Estimates, from a fitted model

Columns: ML-estimated bandgap [eV]; ML-estimated volume per atom [Å³]; ML-estimated α_L [×10⁻⁶ K⁻¹]; ML-estimated melting temperature [K]; ML-estimated rigidity [GPa]
HgH4C3SN3Cl [Pbcn] = 3.48, 13.7, 27.8, 420, 5.7
CsPbI1.78Br1.22 = 2.08, 43, 31.9, 770, 7.0
Li2ZrF2(SeO3)2 = 4.83, 13.3, 20.2, 950, 25.2
Sm2Zr3N6 = 1.71, 14.0, 7.9, 2400, 107
Cu2C2N4H3SBr = 2.69, 13.2, 20.8, 590, 10.0
KBa4Al5O12 = 5.51, 15.8, 9.7, 1900, 39.1
Na0.5Se0.9Te0.1Pb1.75S4 = 1.54, 25, 18.7, 850, 14.7
Cs1.94Na0.06CrO4 = 2.97, 21, 30.8, 1100, 11.0
K2AgTaSe4 = 2.26, 31, 26.9, 980, 7.1
Ni0.94Cu0.06S = 0.43, 14.2, 13.9, 1300, 48.0
AgNb(AsO4)2 = 2.81, 13.9, 7.4, 1100, 34.0
Gd1.25Tb0.75O3 = 4.92, 15.4, 8.7, 2500, 63
Li0.25Ag0.75F = 3.13, 13.6, 26.8, 760, 11.7
MnW2O6 = 1.64, 11.5, 6.4, 1700, 74
BaAlAgSe3 [Cmcm] = 2.54, 26, 14.4, 1300, 20.7
RbCrTe2 = 0.80, 30, 17.4, 1200, 20.9
RbGdZnTe3 [Cmcm] = 2.05, 34, 21.7, 1300, 12.8
Nd4(SiO4)3 = 6.22, 12.9, 10.0, 2000, 62
YSbSe4 = 1.13, 27, 12.4, 1200, 18.9
InBiS = 0.71, 28, 17.3, 870, 13.3
SrLaBi2S6 [P21/c] = 1.06, 25, 15.6, 1300, 26.4
CsBaBiCl = 0.68, 41, 28.3, 1000, 9.9
Ga0.832In0.168As0.1Sb0.9 = 0.56, 29, 6.6, 920, 31.0
ZnO0.04S0.96 = 3.43, 19.5, 7.1, 1800, 32.9